crystal & functional & remark & interfacial work of separation [J/m^2] \\
\hline
MnPd (001)/SrTiO3 (110) & ML-r2SCAN+rVV10 & this method failed a lab check & 1.6 \\
VB2 (10-11)/rhombohedral BaTiO3 (11-20) & ML-r2SCAN+rVV10 & this method failed a lab check & 1.2 \\
Ta2C (01-11)/MgF2 (100) & ML-r2SCAN+rVV10 & this method failed a lab check & 0.7 \\
RhSi (110)/spinel Mg2SiO4 (110) & ML-r2SCAN+rVV10 & this method failed a lab check & 1.6 \\
Ti3Al (10-10)/GdScO3 (110), lattice match 2 & ML-r2SCAN+rVV10 & this method failed a lab check & 2.5 \\
CsS (101)/rhombohedral Al2O3 (11-23) & ML-r2SCAN+rVV10 & this method failed a lab check & 0.9 \\
Ti3InN (111)/AgCuS (110), lattice match 2 & ML-r2SCAN+rVV10 & this method failed a lab check & 2.7 \\
PbTe (100)/Cu (111), lattice match 2 & ML-r2SCAN+rVV10 & this method failed a lab check & 1.3 \\
CuGaSe2 (101)/TiS3 (001) & ML-r2SCAN+rVV10 & this method failed a lab check & 0.3 \\
ScB2 (11-20)/Y2C3 (100) & ML-r2SCAN+rVV10 & this method failed a lab check & 2.5 \\
C2/m HgCdO2(100) on Fdd2 Au2O3(010) & ML-r2SCAN+rVV10 & this method failed a lab check & 1.4 \\
hexagonal CdS (11-20)/ZnCO3 (10-14) & ML-r2SCAN+rVV10 & this method failed a lab check & 0.4 \\
CuSe2 (010)/Ba3In2O6 (001) & ML-r2SCAN+rVV10 & this method failed a lab check & 0.4 \\
CaWO4 (001)/ScAlN2 (010) [wurtzite (10-10)] & ML-r2SCAN+rVV10 & this method failed a lab check & 1.4 \\
Li (110)/Ti2AlN (0001) & ML-r2SCAN+rVV10 & this method failed a lab check & 2.1 \\
BeO (10-10)/Cs2HgO2 (001), lattice match 2 & ML-r2SCAN+rVV10 & this method failed a lab check & 0.2 \\
P42/mnm MoO2(100) on P-4m2 InGaSb2(001) [zincblende (100)] & ML-r2SCAN+rVV10 & this method failed a lab check & 0.6 \\
Zr2Ni (110)/ScPd3 (100), lattice match 2 & ML-r2SCAN+rVV10 & this method failed a lab check & 4.4 \\
Mo2N (001)/Ba4As2O (001) & ML-r2SCAN+rVV10 & this method failed a lab check & 1.1 \\
Al (100)/TlErS2 (0001) & ML-r2SCAN+rVV10 & this method failed a lab check & 0.3 \\
RuB2 (110)/cubic La2O3 (110) & ML-r2SCAN+rVV10 & this method failed a lab check & 1.5 \\
NiAl (110)/tetragonal MoO2 (101) & ML-r2SCAN+rVV10 & this method failed a lab check & 2.1 \\
YRh2 (100)/SrSb2O6 (10-12) & ML-r2SCAN+rVV10 & this method failed a lab check & 3.2 \\
rock-salt NbN (100)/MgB2 (10-11) & ML-r2SCAN+rVV10 & this method failed a lab check & 2.1 \\
MgGeAs2 (001)/NaCl (100) & ML-r2SCAN+rVV10 & this method failed a lab check & 0.3 \\
V3Ge (100)/Cu (111), lattice match 3 & ML-r2SCAN+rVV10 & this method failed a lab check & 3.3 \\
KDyS2 (10-11)/Si3Ge (112) [diamond structure (110)] & ML-r2SCAN+rVV10 & this method failed a lab check & 0.9 \\
Zr (0001)/rhombohedral GeTe (11-20) & ML-r2SCAN+rVV10 & this method failed a lab check & 2.7 \\
Fm-3m LiBr(100) on Pmc21 InGaN2(110) [wurtzite (10-10)] & ML-r2SCAN+rVV10 & this method failed a lab check & 0.8 \\
FeAl6 (111)/LiCl (100) & ML-r2SCAN+rVV10 & this method failed a lab check & 0.3 \\
F-43m BP(110) on C2/m BiS2(110) & ML-r2SCAN+rVV10 & this method failed a lab check & 1.2 \\
Re (10-11)/Ar (100), lattice match 3 & ML-r2SCAN+rVV10 & this method failed a lab check & 0.2 \\